hexagonal Mg$_{10}$Zn$_{30}$Ga$_{3}$Ge$_{12}$Ru$_{9}$ (space group #189), (10-12) slab
functional: ML-r2SCAN
*NH$_{3}$ adsorption energy ΔE from r2SCAN: -1.05 eV

hexagonal Zr2PbN (space group P63/mmc, no. 194), (20-21)-oriented surface
functional: ML-r2SCAN
nitrogen adsorption energy calculated with the r²SCAN functional: -1.44 eV